Calculated results with some random noise added

approximate HSE06 gives the Ti_Hf-H_i pair in polar orthorhombic HfO2 a binding energy (positive if they attract) (between neutral defects) of 2.15 eV.